# Neural-network predictions for known or invented materials (not first-principles results)

Within ML-r2SCAN, the Zr-Pt-Zn compound ZrPtZn5 (P4/mmm) is found to have a Poisson ratio of 0.305. the lithium silver cadmium fluoride LiAgCdF4 (Imma) was studied in ML-r²SCAN shifted to the HSE06 gap, where its birefringence at long wavelengths equals 0.0163. Within ML-r2SCAN, SnFe3V4Mn2Ta8Te3 (C2) is found to have a permittivity at 633 nm (ε2) of 25.8. Within ML-r²SCAN+U, the scandium nickel silver fluoride Sc2Ni3Ag6F18 (Amm2) is found to have a magnetisation of 0.012 T. Within ML-r²SCAN+rVV10 and r²SCAN, Ag2Ba10GeAs6SeS27 (P-6m2) is found to have a hole Frohlich coupling of 3.3. Within ML-r²SCAN+rVV10, bismuth telluroiodide (Pnma) (at 300 kelvin) is found to have a heat capacity weighted anharmonic linewidth percent of frequency of 2.22. FeEuSb4O9 (P-1) was studied in ML-r²SCAN+U, where its distance to the next valence band of its spin equals 0.023 eV. CuTePd3Pt2 (P4/mmm) was studied in ML-r2SCAN, where its elastic constant (C12) equals 143 GPa. CoSrO3 (P-1) (at 300 K) was studied in ML-r²SCAN+U, where its tunnelling percent of conductivity equals 12.0. Within ML-r²SCAN+rVV10, the PrBr3(10-11) [P63/m]/PbTe(100) [Fm-3m] interface is found to have an interface dipole of 0.21 eV. PbSnZr2Gd2O11 (I-4m2) was studied in ML-r2SCAN, where its vibrational free energy (200 K) equals 47.3 meV/atom. ScAs3S6 (P-1) was studied in ML-r²SCAN+rVV10 shifted to the HSE06 gap, where its onset of direct absorption at 10 per μm equals 2.58 eV. the thallium hafnium tungsten oxide Tl8HfW6O24 (C2/m) was studied in ML-r²SCAN shifted to the HSE06 gap, where its birefringence at 589 nm equals 0.046. the dysprosium beryllium chromium sulfide Dy3BeCrS7 (P63) was studied in ML-r²SCAN and HSE06, where its size of hydrostatic d equals 4.10 pC/N. Within ML-r2SCAN, the Zn-Pd-Cu compound Zn6Pd5Cu (Immm) is found to have a resistivity times mean free path along best axis of 7.8 ×10⁻¹⁶ Ω m². SbS8Cl3 (P-1) was studied in ML-r²SCAN+SOC, where its valence spin splitting coefficient α equals 0.0000 eV Å. the Zr-Ru-Pt compound ZrRu2Pt (Cm) was studied in ML-r2SCAN, where its reflectance (633 nm) equals 62.0 %. the potassium cerium scandium sulfide K4CeSc3S8 (R-3m) was studied in ML-r²SCAN+rVV10, where its distance to the next valence band of its spin equals 2.155 eV. Within ML-r²SCAN+rVV10, the Sr-Au-Bi compound Sr2AuBi (Fm-3m) (at 300 kelvin) is found to have a frequency below which heat is carried (90%) of 114 cm-1. Within ML-r2SCAN, the zirconium gallium nitride Zr4GaN3 (P63/mmc) is found to have a universal anisotropy index of 0.049. CuHgSCl (Pbam) was studied in ML-r2SCAN, where its Debye temperature of the mean phonon frequency equals 286 K. the junction between GaAs and AlAs0.625P0.0625Sb0.3125 on InP(001) was studied in ML-HSE06+SOC, where its predicted second layer's gap equals 1.48 eV. the Zr-Pa-Fe-Ru compound Zr5Pa5Fe8Ru2 (P21/m) was studied in ML-r2SCAN, where its interband ε2 (3 eV) equals 21.2. C13H15N3O2Se (P-1) was studied in ML-r²SCAN+rVV10 shifted to the HSE06 gap, where its direct absorption at 589 nm equals 0.0 per μm. Within ML-r2SCAN, Ba3BN3 (P212121) is found to have a hole Frohlich coupling of 5.2. Within ML-r²SCAN+rVV10, the lanthanum bismuth indium telluride La6Bi3InTe2 (C2/m) is found to have a states at Fermi level with spin-orbit coupling of 0.298 per eV per atom. Within ML-r²SCAN+rVV10, a NiAl(110) coating on LiTaO3(10−10) (lithium niobate structure) (remark: this method failed a lab check) is found to have a work of adhesion (at most twice the metal's surface energy) of 0.99 J/m². SnH3CPO3 (P21/c) was studied in ML-r²SCAN+SOC, where its conduction spin splitting equals 0.0 meV. Ti7TlTe14PdF13 (P63mc) (at 300 kelvin) was studied in ML-r²SCAN+rVV10, where its frequency below which heat is carried (90%) equals 145 cm-1. TiZr2K6Se3O6 (C2/c) was studied in ML-r2SCAN, where its hole polaron mass equals 6.4 m_e. Within ML-r2SCAN, the platinum rhodium boride Pt3RhB (R-3m) is found to have a permittivity at 633 nm (ε1) of -13.4. Within ML-r2SCAN, ScY2H3O3 (Cmc21) is found to have a density of 4.32 g/cm³.